Estimates, from a fitted model

For each compound: ML-estimated highest phonon frequency [wavenumbers]; ML-estimated Debye θ [K]; ML-estimated temperature of fusion [kelvin]; ML-estimated bulk modulus B [GPa]; ML-estimated Young modulus [GPa]
W(BrO)2 [Cc, no. 9] = 950 183 750 26.6 39.9
YbPrS3 [Cmcm, no. 63] = 320 271 1800 79 90
NbP2 [C2/m, no. 12] = 450 599 1900 179 277
Ca2.8Dy1.2Bi3 = 190 189 1600 42.9 64
GdAl3La4O12 = 760 501 2200 171 225
Eu2Sn2S7 [Fd-3m] = 350 257 1300 63 70
K2Ni3Te4 = 240 156 1100 24.4 28.1
ZnRu2O4 = 650 420 1700 191 157
PF3 = 910 160 180 5.1 9.2
CrZnPSi8O8 = 960 538 1400 86 133
La7Au3O15 = 630 329 2000 125 141
YN0.85P0.15 = 380 521 2700 149 255
CdSn2H10 = 1900 217 310 13.1 23.0
Ti5La3Cr15O37 = 750 593 2000 186 241
Cu2MnGeTe4 = 240 203 910 50.0 51
Ba2Mn2BeH20 = 2200 366 700 27.4 48.0
AlCsH6Mg = 1700 343 810 24.1 42.9
Rb2LiHf6MnAs6 = 320 221 1900 67 96
Nb3AsSe6 = 310 286 1600 88 124
Sr0.9Y0.1C6 = 1600 489 2100 112 208
CsCe8Te14AuS5 = 270 182 1500 46.6 54
Fe1.26Sb0.74O4 = 770 603 1700 215 261
BaFe2RuO6 [R3, no. 146] = 740 366 1600 120 125
ZrSbCl = 280 219 1200 41.7 57